A machine-learned model estimated all of the following values to approximate the stated functional; they are not calculations or measurements. Some random noise has been added.

System: substitutional Be on the Si site at the boundary between Si(001) and a film of ScRu (remark: an idealized interface); functional: ML-estimated r2SCAN; bulk-to-interface transfer energy (dopant energy at the best interface site minus that in the semiconductor): -1.2 eV.
For the F interstitial at the SiGe(110) face beneath a layer of SrSi (remark: an idealized interface), we find the ML-estimated r2SCAN dopant segregation energy (positive if the dopant prefers the semiconductor interior to every interface site) to be -1.9 eV.
Going by ML-estimated r2SCAN, the best-site segregation energy for a single Sc interstitial sitting between the Sn (white tin) film and the Si(111) surface (remark: an idealized interface) should be -1.6 eV.
ML-estimated r2SCAN | an interstitial Pd atom where amorphous Sc0.6La0.4O1.5 meets Si(001) (remark: an idealized interface; a learned potential made the glass) | minimum segregation energy (interface minus semiconductor interior, at the most favourable site) | about -0.1 eV
Checked the ML-estimated r2SCAN best-site segregation energy (interface minus semiconductor interior) for vanadium at an interstitial site in the interfacial region of CuAl/SiGe(110) (remark: an idealized interface) and got -2.6 eV.
Based on ML-estimated r2SCAN, the bulk-to-interface segregation energy for a substitutional Mg atom at the Ge(110) face beneath a layer of Zr5Si3 (remark: an idealized interface) is estimated at about -2.1 eV.
The ML-estimated r2SCAN data give the dopant segregation energy for the Mn_i defect sitting between the CuS2 film and the Si(110) surface (remark: an idealized interface) as -1.7 eV.
Our ML-estimated r2SCAN estimate of the interface segregation energy (lowest-energy interface site minus semiconductor bulk site) for a single Nb interstitial at the junction of Cr3Si (A15) and Si(110) (remark: an idealized interface) is -2.1 eV.
System: a substitutional Sb atom where VIr meets Si(001) (remark: an idealized interface); functional: ML-estimated r2SCAN; interface segregation energy: -0.6 eV.
Using ML-estimated r2SCAN, we find that the best-site segregation energy (interface minus semiconductor interior) for the Mn_i defect at the interface of Si(001) with an overlayer of Ta2Ni (remark: an idealized interface) is -3.7 eV.
The ML-estimated r2SCAN functional places the best-site segregation energy (interface minus semiconductor interior) for the Be-on-Si substitution at the interface of Ag3Sb (relaxed from COD 1510041) on Si(111) (remark: an idealized interface) at -0.9 eV.
If ML-estimated r2SCAN is used for N at a site normally held by Ge in the interfacial region of PdSi/Ge(111) (remark: an idealized interface), the resulting energy of segregation (dopant at the optimal interface site minus dopant in the semiconductor) is -2.0 eV.
